| Crystal | Symmetry | Method | Refractive index n |
|---|---|---|---|
| NaKO | P4/nmm | ML-r2SCAN and r2SCAN+rVV10 | 1.70 |
| C4H2O2SCl2 | C2/c | ML-DFT-r2SCAN | 1.73 |